ML estimates for possibly hypothetical materials (not simulated directly):

Mg₃Ag₂F₈ (space group C2/m, monoclinic) by ML-r²SCAN and HSE06 → total (electronic + ionic) dielectric constant 5.59
Ni₄LiLa₂ (space group Pca2₁, orthorhombic) by ML-r2SCAN → B_0 71 GPa
Sn₂Tl₄U₂Sr₅Se₁₅ (space group P2/m, monoclinic) by ML-r²SCAN+rVV10 → valence-band hole effective mass 1.41 m_e
Al₂CaO₄ (space group Cmcm, orthorhombic) by ML-r2SCAN → valence-band hole effective mass 2.25 m_e
MgNaSCl (space group Pnma, orthorhombic) by ML-HSE06 → predicted VBM–CBM gap 4.52 eV
InZnCa₂(111) (space group Fm3̄m, cubic) by ML-r2SCAN → WF 2.98 eV
AlScN₂ (space group I4̄2d, tetragonal), N interstitial by ML-r²SCAN with HSE06 band edges (remark: further charges may be stable) → E(+/0) - E_VBM 1.30 eV
Ni₁₂SiSb₃ (space group P4/mmm, tetragonal) by ML-r2SCAN → shear modulus G 78 GPa
amorphous Al₀.₆₃Si₀.₂₂Y₀.₁₅O₁.₆₁ by ML-r²SCAN+rVV10 (remark: a learned potential made the glass) → elastic modulus 120 GPa
amorphous Nb₇₂Sb₂₈ by ML-r²SCAN with HSE06's shift (remark: a learned potential made the glass; this method failed a lab check) → predicted band gap energy by the Tauc method 2.60 eV
GaYCuO₄ (space group Imma, orthorhombic), 300 K by ML-r2SCAN → κ_L (isotopically pure) 8.3 W/mK
CrSbSe₄O₁₂ (space group P2₁/c, monoclinic) by ML-r²SCAN+U and HSE06 → optical permittivity ε_opt 3.42
amorphous Nb₀.₉₁Mg₀.₀₉O₂.₃₆₅ by ML-r²SCAN with HSE06's shift (remark: a learned potential made the glass; this method failed a lab check) → predicted band gap energy by the Tauc method 4.18 eV
YLa₂SbO₆ (space group C2/c, monoclinic) by ML-HSE06 → optical permittivity ε_opt 4.39
TaC (100) (Fm3̄m)/NdS₂ (100) (P2₁/c) interface by ML-r²SCAN+rVV10 with HSE06 band edges (remark: this method failed a lab check; 4f levels left out) → electron barrier height -0.38 eV
Mg3ZnCl8 (space group R-3m) by ML-r²SCAN+rVV10 → valence-band hole effective mass 2.48 m_e
Sr2ZnPdO5 (space group Cmc21), N on O's site by ML-HSE06 (remark: further charges may be stable) → E(0/-) - E_VBM 1.70 eV
Pnma YF3(101) on I4/mmm Sr2TiO4(001) by ML-r²SCAN+rVV10 with HSE06 band edges → valence band offset E_v(YF₃) − E_v(Sr₂TiO₄) -4.44 eV
Sr₀.₅Pb₀.₅Zr₀.₇₅Ti₀.₂₅O₃/BaₓCa₁₋ₓHfO₃ (x = 0.5) heterostructure, strained to Ba₀.₅Pb₀.₅SnO₃ (001) by an ML model of a dielectric-dependent hybrid + spin-orbit coupling (remark: this method failed a lab check) → conduction band offset E_c(Ba₀.₅Ca₀.₅HfO₃) − E_c(Sr₀.₅Pb₀.₅Zr₀.₇₅Ti₀.₂₅O₃) 1.27 eV
film of Pt₂Ge₃ (001) (Pnma) on MgAu (110) (Pm3̄m), fit 4 by ML-r²SCAN+rVV10 (remark: this method failed a lab check) → work per unit area to separate the interface into two free surfaces 1.84 J/m²
Er3Si5 on c-BN(110) by ML-r2SCAN → interface energy E_int 2.72 J/m²
amorphous Ge34As6Te60 by ML-r2SCAN (remark: a learned potential made the glass) → ε(0) 26.9
P-3m1 CaZn2P2(10-11) on I41/a CaZnF4(001) by ML-r²SCAN+rVV10 with HSE06 band edges → valence band offset E_v(CaZn₂P₂) − E_v(CaZnF₄) 6.19 eV
V₂CaO₆ (space group C2/m, monoclinic), Mo substitutional on vanadium by ML-r²SCAN with HSE06 band edges (remark: further charges may be stable) → E(+/0) - E_VBM 3.39 eV
Ba₂ZnSiAu₂ (space group Fmmm, orthorhombic) by ML-r2SCAN (remark: without LO-TO splitting) → highest optical phonon frequency at Γ 253 cm-1
GaAgCl₄ (space group Pnna, orthorhombic) by ML-r²SCAN+rVV10 (remark: without LO-TO splitting) → highest optical phonon frequency at Γ 386 cm-1
Ir₄HfTa (space group F4̄3m, cubic) by ML-r2SCAN → B_0 299 GPa
Ba2ZnAu2 (space group C2/m) by ML-r2SCAN → predicted VBM–CBM gap 0.00 eV
amorphous Ta₀.₆₃Ca₀.₃₇OxNy (N/(N+O) = 0.73) by ML-r²SCAN with HSE06's shift (remark: a learned potential made the glass; this method failed a lab check) → predicted band gap energy by the Tauc method 3.11 eV
Sn₃La₂Pb₃S₁₂ (space group Pmc2₁, orthorhombic), temperature: 300 by ML-r²SCAN+D4 → direction-averaged phonon thermal conductivity of the isotopically pure crystal at 300 K from the Boltzmann transport equation with r2SCAN 0.76 W/mK
CdIn₃(111) (space group Pm3̄m, cubic) by ML-RPBE → energy of oxygen adsorption with the revised Perdew–Burke–Ernzerhof (RPBE) functional 0.80 eV
PuNpCsO₆ (space group C2/m, monoclinic) by ML-r2SCAN → electron effective mass 5.5 m_e